Machine-learning estimates, not calculations

According to ML-estimated r2SCAN+rVV10, Fm-3m Al(110) on a P4_2/mnm FeGa3(001) substrate (remark: this method failed a lab check: work of separation) has an interface separation energy of 2.2 J m-2.